{"compound": "tetragonal barium gadolinium tantalum oxide", "method": "ML-r2SCAN", "remark": "without LO-TO splitting", "highest optical phonon frequency at Γ [1/cm]": 807}
{"compound": "Li2FeF4", "space_group": "I4/mmm", "method": "ML-r²SCAN+U", "remark": "without LO-TO splitting", "highest optical phonon frequency at Γ [1/cm]": 507}
{"compound": "rhombohedral K₄MgCl₆", "space_group": "R3̄c", "method": "ML-r2SCAN", "remark": "without LO-TO splitting", "highest optical phonon frequency at Γ [1/cm]": 289}
{"compound": "orthorhombic Zr₃Sn₄BiF₂₃", "space_group": "Pnn2", "method": "ML-r²SCAN+rVV10", "remark": "without LO-TO splitting", "highest optical phonon frequency at Γ [1/cm]": 623}
{"compound": "tetragonal CaYCuTe₃", "space_group": "P4̄2₁m", "method": "ML-r²SCAN+rVV10", "remark": "without LO-TO splitting", "highest optical phonon frequency at Γ [1/cm]": 189}
{"compound": "orthorhombic Ca₂InGaO₅", "space_group": "Ima2", "method": "ML-r²SCANh", "remark": "without LO-TO splitting", "highest optical phonon frequency at Γ [1/cm]": 741}
{"compound": "BeThN2", "space_group": "P21", "method": "ML-r2SCAN", "remark": "without LO-TO splitting", "highest optical phonon frequency at Γ [1/cm]": 882}
{"compound": "tetragonal Zr₄S₅N₂", "space_group": "I4cm", "method": "ML-r2SCAN", "remark": "without LO-TO splitting", "highest optical phonon frequency at Γ [1/cm]": 651}
{"compound": "Sr3B2WO9", "space_group": "P-3m1", "method": "ML-r2SCAN", "remark": "without LO-TO splitting", "highest optical phonon frequency at Γ [1/cm]": 1260}
{"compound": "monoclinic Ge(TaO₄)F", "space_group": "C2/c", "method": "ML-r²SCAN+U", "remark": "without LO-TO splitting", "highest optical phonon frequency at Γ [1/cm]": 986}
{"compound": "GdBiTe3", "space_group": "P21/m", "method": "ML-r²SCAN+rVV10", "remark": "without LO-TO splitting", "highest optical phonon frequency at Γ [1/cm]": 159}
{"compound": "hexagonal EuCoOSe", "space_group": "P6₃mc", "method": "ML-r2SCAN", "remark": "without LO-TO splitting", "highest optical phonon frequency at Γ [1/cm]": 518}
{"compound": "Cs3Fe(PO4)2", "space_group": "C2/c", "method": "ML-r²SCAN+U", "remark": "without LO-TO splitting", "highest optical phonon frequency at Γ [1/cm]": 1139}
{"compound": "monoclinic sodium digermanate", "space_group": "P2₁/c", "method": "ML-r2SCAN", "remark": "without LO-TO splitting", "highest optical phonon frequency at Γ [1/cm]": 897}
{"compound": "YLu3Ni2O8", "space_group": "Fd-3m", "method": "ML-r²SCANh", "remark": "without LO-TO splitting", "highest optical phonon frequency at Γ [1/cm]": 652}
{"compound": "orthorhombic VSiO₃", "space_group": "Cmcm", "method": "ML-r²SCAN+U", "remark": "without LO-TO splitting", "highest optical phonon frequency at Γ [1/cm]": 986}
{"compound": "Ta6Ti6In4C11", "space_group": "Pmmm", "method": "ML-r2SCAN", "remark": "without LO-TO splitting", "highest optical phonon frequency at Γ [1/cm]": 805}
{"compound": "SrAl2Ti2O8", "space_group": "C2/c", "method": "ML-r2SCAN", "remark": "without LO-TO splitting", "highest optical phonon frequency at Γ [1/cm]": 969}
{"compound": "Sr3PbO4", "space_group": "I-43m", "method": "ML-r²SCANh", "remark": "without LO-TO splitting", "highest optical phonon frequency at Γ [1/cm]": 379}
{"compound": "CaBaP4O12", "space_group": "C2/c", "method": "ML-r²SCAN+U", "remark": "without LO-TO splitting", "highest optical phonon frequency at Γ [1/cm]": 1321}
{"compound": "rhombohedral NaAcS₂", "space_group": "R3̄m", "method": "ML-r²SCAN+rVV10", "remark": "without LO-TO splitting", "highest optical phonon frequency at Γ [1/cm]": 250}
{"compound": "trigonal Sr₃P₆O₆N₈", "space_group": "P3̄", "method": "ML-r2SCAN", "remark": "without LO-TO splitting", "highest optical phonon frequency at Γ [1/cm]": 1236}
{"compound": "AlTi2VO6", "space_group": "P1", "method": "ML-r²SCAN+U", "remark": "without LO-TO splitting", "highest optical phonon frequency at Γ [1/cm]": 678}
{"compound": "monoclinic Na₃LaCl₆", "space_group": "P2₁/c", "method": "ML-r²SCAN+rVV10", "remark": "without LO-TO splitting", "highest optical phonon frequency at Γ [1/cm]": 267}
{"compound": "orthorhombic La₂CoBiO₆", "space_group": "Cmc2₁", "method": "ML-r2SCAN", "remark": "without LO-TO splitting", "highest optical phonon frequency at Γ [1/cm]": 644}
{"compound": "AcNi2BRh2", "space_group": "R3m", "method": "ML-r2SCAN", "remark": "without LO-TO splitting", "highest optical phonon frequency at Γ [1/cm]": 572}
{"compound": "tetragonal Sc₃Zn₂", "space_group": "I4/mmm", "method": "ML-r2SCAN", "remark": "without LO-TO splitting", "highest optical phonon frequency at Γ [1/cm]": 237}
{"compound": "tetragonal Mg₁₅Te₃Se₈S₄", "space_group": "I4/mmm", "method": "ML-r2SCAN", "remark": "without LO-TO splitting", "highest optical phonon frequency at Γ [1/cm]": 358}
{"compound": "Cs6Ba2RaNa2Te4Pb9", "space_group": "Cc", "method": "ML-r2SCAN", "remark": "without LO-TO splitting", "highest optical phonon frequency at Γ [1/cm]": 160}
{"compound": "monoclinic Mg₂Al₂Se₅", "space_group": "C2", "method": "ML-r²SCAN+rVV10", "remark": "without LO-TO splitting", "highest optical phonon frequency at Γ [1/cm]": 415}
{"compound": "rhombohedral Ag₃Sn₂Ni₃Ge₆", "space_group": "R3c", "method": "ML-r2SCAN", "remark": "without LO-TO splitting", "highest optical phonon frequency at Γ [1/cm]": 251}
{"compound": "triclinic TmSbO₄", "space_group": "P1̄", "method": "ML-PBEsol+U", "remark": "without LO-TO splitting", "highest optical phonon frequency at Γ [1/cm]": 770}